BaMg₃ (space group P6₃/mmc, No. 194) by ML-r²SCAN => second-order elastic constant C13 14 GPa
Sr₇CoAs₈Te₈O₄₈ (space group P1, No. 1) by ML-HSE06 => maximum atomic magnetic moment μ_max 2.64 μ_B
SrBeBi2 (space group I4/mmm) by ML-r²SCAN+rVV10 => speed of sound (transverse waves) 1.90 km s⁻¹
ZrBi₉P₃Se₄S₉ (space group P2₁, No. 4) by ML-r²SCAN+rVV10 => modulus of elasticity in tension 45.0 GPa